Approximate values from a learned model for materials that may not exist

[ML-DFT-r2SCAN] F in Al at 550 K: free energy change per solute atom on segregation from the bulk to grain boundaries = -0.76 eV
[ML-DFT-r2SCAN] Zn in Pt at 500 K: free energy change per solute atom on segregation from the bulk to grain boundaries = 0.01 eV
[ML-DFT-r2SCAN] Rh in Ti at 750 K: free energy change per solute atom on segregation from the bulk to grain boundaries = -0.51 eV
[ML-DFT-r2SCAN] Sn dissolved in Ag at 800 K: free energy change per solute atom on segregation from the bulk to grain boundaries = -0.13 eV
[ML-DFT-r2SCAN] niobium in hexagonal close-packed cobalt at 400 K: free energy change per solute atom on segregation from the bulk to grain boundaries = -0.49 eV
[ML-DFT-r2SCAN] S in Rh at 450 K: free energy change per solute atom on segregation from the bulk to grain boundaries = -1.60 eV
[ML-DFT-r2SCAN] Sr dissolved in Ti at 650 K: free energy change per solute atom on segregation from the bulk to grain boundaries = -0.48 eV
[ML-DFT-r2SCAN] Al dissolved in Ta at 700 K: free energy change per solute atom on segregation from the bulk to grain boundaries = -0.63 eV
[ML-DFT-r2SCAN] Mo dissolved in Ni at 800 K: free energy change per solute atom on segregation from the bulk to grain boundaries = -0.28 eV
[ML-DFT-r2SCAN] Mg dissolved in Ru at 400 K: free energy change per solute atom on segregation from the bulk to grain boundaries = -0.60 eV
[ML-DFT-r2SCAN] Zr dissolved in Ti at 600 K: free energy change per solute atom on segregation from the bulk to grain boundaries = -0.16 eV
[ML-DFT-r2SCAN] H dissolved in Pt at 600 K: free energy change per solute atom on segregation from the bulk to grain boundaries = -0.14 eV
[ML-DFT-r2SCAN] Y dissolved in Cu at 650 K: free energy change per solute atom on segregation from the bulk to grain boundaries = -1.43 eV
[ML-DFT-r2SCAN] Mg dissolved in Cu at 900 K: free energy change per solute atom on segregation from the bulk to grain boundaries = -0.44 eV
[ML-DFT-r2SCAN] strontium in hexagonal close-packed cobalt at 550 K: free energy change per solute atom on segregation from the bulk to grain boundaries = -1.87 eV
[ML-DFT-r2SCAN] Zr dissolved in Pt at 650 K: free energy change per solute atom on segregation from the bulk to grain boundaries = -0.17 eV
[ML-DFT-r2SCAN] Ga dissolved in Cu at 900 K: free energy change per solute atom on segregation from the bulk to grain boundaries = -0.22 eV
[ML-DFT-r2SCAN] Mg dissolved in Ti at 550 K: free energy change per solute atom on segregation from the bulk to grain boundaries = -0.17 eV
[ML-DFT-r2SCAN] Ti in Cu at 400 K: free energy change per solute atom on segregation from the bulk to grain boundaries = -0.48 eV
[ML-DFT-r2SCAN] V in Ti at 800 K: free energy change per solute atom on segregation from the bulk to grain boundaries = -0.24 eV
[ML-DFT-r2SCAN] Au dissolved in Ti at 650 K: free energy change per solute atom on segregation from the bulk to grain boundaries = -0.34 eV
[ML-DFT-r2SCAN] Zn dissolved in Al at 700 K: free energy change per solute atom on segregation from the bulk to grain boundaries = -0.16 eV
[ML-DFT-r2SCAN] Sc dissolved in Al at 650 K: free energy change per solute atom on segregation from the bulk to grain boundaries = -0.37 eV
[ML-DFT-r2SCAN] Li dissolved in Rh at 400 K: free energy change per solute atom on segregation from the bulk to grain boundaries = -0.31 eV